Rough figures, taken from calculations and perturbed at random

We ran approximate HSE06 on the Y_Hf substitutional defect immediately neighbouring Sr on the Hf sublattice in baddeleyite-type HfO2 (remark: the host may rearrange around Sr_Hf–Y_Hf(0); the host may rearrange around Sr_Hf(0)) and found that its charge-neutral pair binding energy is 0.91 eV.
We ran approximate HSE06 on a complex of substitutional Mg on the Zr sublattice and a vacancy on the O site in monoclinic ZrO2 (P21/c) and found that its neutral binding energy is 6.63 eV.
When Y at a site normally held by Hf paired with the Sc_Hf substitutional defect at nearest-neighbour distance in Hf0.5Zr0.5O2 in hafnia's polar orthorhombic form, with Hf and Zr in alternate (001) planes is calculated with approximate HSE06 (remark: the host may rearrange around Sc_Hf–Y_Hf(+1); the host may rearrange around Sc_Hf(+1)), the reaction energy gain for Sc_Hf(+1) + Y_Hf(0) → Sc_Hf–Y_Hf(+1) is 0.8 eV.
We ran approximate HSE06 on In on Ge's site next to Si on Ge's site in germanium and found that its complex binding energy with E_F at mid-gap is 0.32 eV.
We ran approximate HSE06 on the first-neighbour pair formed by the N_i defect and N at a site normally held by C in 4H-SiC (remark: N_i can rearrange into a lower defect) and found that its pair binding energy for a Fermi level at the conduction band's bottom is 1.05 eV.
We ran approximate HSE06 on C on B's site next to a vacancy of N in h-BN (remark: C_B–v_N can rearrange into a lower defect) and found that its fixed-charge binding energy for C_B(+1) + v_N(+1) → C_B–v_N(+2) is -1.7 eV.
We ran approximate HSE06 on O on the Se site paired with a missing Se atom in 2H-WSe2 and found that its energy lowering upon pairing, O_Se(0) + v_Se(-1) → O_Se–v_Se(-1) is 0.05 eV.
We ran approximate HSE06 on the Sb_Si-C_i complex in c-Si and found that its fixed-charge binding energy (q = +2) is 0.13 eV.
We ran approximate HSE06 on the 1NN complex of F on the O sublattice with the O monovacancy in hexagonal La2O3 (remark: a level of F_O(0) may be missing) and found that its binding energy for all-neutral constituents is -0.01 eV.
When the O vacancy beside C substituting for Si in α-quartz SiO2 is calculated with approximate HSE06 (remark: some electrons of C_Si(-2) may be the host's own; the host may rearrange around C_Si(-2)), the association energy for C_Si(-2) + v_O(0) → C_Si–v_O(-2) is 1.4 eV.
When Na on Ca's site next to Y on Ca's site in α-CaF2 is calculated with approximate HSE06 (remark: the host may rearrange around Na_Ca–Y_Ca(-2); the host may rearrange around Y_Ca(-1)), the binding energy evaluated at the conduction band's bottom is -0.18 eV.
We ran approximate HSE06 on F on O's site next to a vacancy of Be in wurtzite BeO (P63mc) and found that its binding energy (positive if they attract) (Fermi level at mid-gap) is 2.42 eV.
When a vacancy of O next to a vacancy of Zr in zircon, ZrSiO4 is calculated with approximate HSE06 (remark: the host may rearrange around v_Zr(0)), the charge-neutral pair binding energy is 6.57 eV.
When carbon on the gallium site paired with a missing gallium atom in hexagonal GaN is calculated with approximate HSE06, the binding energy (positive if they attract) (C_Ga(+1) + v_Ga(+1) → C_Ga–v_Ga(+2)) is 1.22 eV.
We ran approximate HSE06 on one Li atom in place of a host Ga atom next to the Sn_Ga substitutional defect in monoclinic Ga2O3 and found that its binding energy with the Fermi level at mid-gap is 0.91 eV.
When Y occupying one Al site directly beside Ca on the Al sublattice in α-Al2O3 is calculated with approximate HSE06, the neutral-state association energy is 1.01 eV.